Values estimated by a neural network:

ML-r2SCAN with hybrid band edges run on a-Be0.8Si0.2O1.2 on a 4H-SiC substrate (remark: a learned potential made the glass; this method failed a lab check) finished: conduction-edge offset (Be0.8Si0.2O1.2 relative to 4H-SiC) = 2.2 eV
ML-r2SCAN with hybrid band edges run on a-Be0.9Ti0.1O1.1 on a GaN substrate (remark: a learned potential made the glass; this method failed a lab check) finished: conduction-edge offset (Be0.9Ti0.1O1.1 relative to GaN) = 2.0 eV
ML-r2SCAN with hybrid band edges run on a-P2O5 on a Ge substrate (remark: a learned potential made the glass; this method failed a lab check) finished: conduction-edge offset (P2O5 relative to Ge) = 4.5 eV
ML-r2SCAN with hybrid band edges run on amorphous Y2O3 on 3C-SiC (remark: a learned potential made the glass; this method failed a lab check) finished: conduction-edge offset (Y2O3 relative to 3C-SiC) = 2.6 eV
ML-r2SCAN with hybrid band edges run on amorphous Be2Y2O5 on monolayer WSe2 (remark: a learned potential made the glass; this method failed a lab check) finished: conduction-edge offset (Be2Y2O5 relative to WSe2) = 2.9 eV
ML-r2SCAN with hybrid band edges run on a-Hf0.8Nb0.2O1.8N0.2 on a GaN substrate (remark: a learned potential made the glass; this method failed a lab check) finished: conduction-edge offset (Hf0.8Nb0.2O1.8N0.2 relative to GaN) = 1.1 eV
ML-r2SCAN with hybrid band edges run on a-Y2Si2O7 on a GaN substrate (remark: a learned potential made the glass; this method failed a lab check) finished: conduction-edge offset (Y2Si2O7 relative to GaN) = 2.7 eV
ML-r2SCAN with hybrid band edges run on a-TaTbO4 on a Si substrate (remark: a learned potential made the glass; this method failed a lab check; 4f levels left out) finished: conduction-edge offset (TaTbO4 relative to Si) = 1.2 eV
ML-r2SCAN with hybrid band edges run on a-Hf0.8Y0.2O1.9 on a GaAs substrate (remark: a learned potential made the glass; this method failed a lab check) finished: conduction-edge offset (Hf0.8Y0.2O1.9 relative to GaAs) = 2.1 eV
ML-r2SCAN with hybrid band edges run on amorphous Zr0.8Si0.2O2 on Si (remark: a learned potential made the glass; this method failed a lab check) finished: conduction-edge offset (Zr0.8Si0.2O2 relative to Si) = 1.3 eV
ML-r2SCAN with hybrid band edges run on a-Si0.6Er0.4O1.8 on a GaN substrate (remark: a learned potential made the glass; this method failed a lab check; 4f levels left out) finished: conduction-edge offset (Si0.6Er0.4O1.8 relative to GaN) = 3.1 eV
ML-r2SCAN with hybrid band edges run on a-Al0.8Hf0.2O1.6 on an InGaSb2 substrate (remark: a learned potential made the glass; this method failed a lab check) finished: conduction-edge offset (Al0.8Hf0.2O1.6 relative to InGaSb2) = 3.2 eV
ML-r2SCAN with hybrid band edges run on a-Nb0.6Hf0.4O1.67N0.42 on a 4H-SiC substrate (remark: a learned potential made the glass; this method failed a lab check) finished: conduction-edge offset (Nb0.6Hf0.4O1.67N0.42 relative to 4H-SiC) = -0.6 eV
ML-r2SCAN with hybrid band edges run on a-Sc0.6Mg0.4O1.3 on a WSe2 monolayer substrate (remark: a learned potential made the glass; this method failed a lab check) finished: conduction-edge offset (Sc0.6Mg0.4O1.3 relative to WSe2) = 2.4 eV
ML-r2SCAN with hybrid band edges run on a-N0.6Si0.4O2.3 on a 4H-SiC substrate (remark: a learned potential made the glass; this method failed a lab check) finished: conduction-edge offset (N0.6Si0.4O2.3 relative to 4H-SiC) = 2.3 eV
ML-r2SCAN with hybrid band edges run on amorphous Al2Be2O5 on 4H-SiC (remark: a learned potential made the glass; this method failed a lab check) finished: conduction-edge offset (Al2Be2O5 relative to 4H-SiC) = 1.4 eV